Surrogate-model predictions

wurtzite AlN in P63mc, Sc_Al-Zr_Al complex | ML-estimated HSE06 | energy released by the reaction Sc_Al(0) + Zr_Al(+1) → Sc_Al–Zr_Al(+1): 0.01 eV
m-ZrO2, Al on Zr's site next to Be on Zr's site | ML-estimated HSE06 | binding energy (attraction positive) for Al_Zr(0) + Be_Zr(0) → Al_Zr–Be_Zr(0): 1.41 eV
HfZrO4 in Pc, Y_Zr-F_i pair, an ordered alloy | ML-HSE06 | pair binding energy for a Fermi level at the conduction band's bottom: 0.23 eV
monoclinic HfO2, complex formed by the vanadium interstitial and a Sr dopant on a Hf site | ML-estimated HSE06 | pair binding energy for Sr(Hf)^0 + vanadium(i)^3+ → (Sr(Hf)–vanadium(i))^3+ (positive = bound): 0.41 eV
θ-Al2O3 in C2/m, C substituting for Al paired with one C atom in place of a host O atom at nearest-neighbour distance | ML-HSE06 | binding energy of the neutral pair: 4.61 eV
Ge-I, extra, interstitial Co atom paired with an O_i interstitial | ML-HSE06 | binding energy, neutral complex from neutral partners: 0.35 eV
diamond (C), first-neighbour pair formed by an interstitial Be atom and P occupying one C site | ML-predicted HSE06 | binding energy in the neutral charge state: 0.84 eV
α-quartz SiO2, As substituting for Si next to a C atom at an interstitial site | estimated HSE06 | binding energy (positive if they attract) (As_Si(-1) + C_i(-2) → As_Si–C_i(-3)): -0.42 eV
diamond cubic Si in Fd-3m, Ge_Si-Pd_Si complex | surrogate HSE06 | Fermi-level-dependent binding energy at the valence band's top: 0.04 eV
rutile GeO2, K substituting for Ge adjacent to a single F interstitial | estimated HSE06 | binding energy (positive if they attract) (K_Ge(-3) + F_i(-1) → K_Ge–F_i(-4)): -0.23 eV
β-Ga2O3, 1NN complex of the P-on-O substitution with Zn at a site normally held by Ga | surrogate HSE06 | binding energy (positive if they attract) (P_O(-1) + Zn_Ga(-1) → P_O–Zn_Ga(-2)): -0.45 eV
4H-SiC, H on C's site next to interstitial N | ML-predicted HSE06 | binding energy (positive if they attract) (H_C(-1) + N_i(-1) → H_C–N_i(-2)): 1.51 eV